A fitted model's guesses for real and hypothetical materials (not calculations)

compound & method & remark & electron barrier [eV] \\
\hline
Re(0001)/ML PtS$_{2}$ junction & ML-r2SCAN+rVV10 with HSE06 band edges & this method failed a lab check & 1.2 \\